{"formula": "F11Fr2OPb3V", "sg": "P42/nnm, #134", "xc": "ML-r²SCAN", "remark": "without LO-TO splitting", "highest optical phonon frequency at Γ [1/cm]": 761}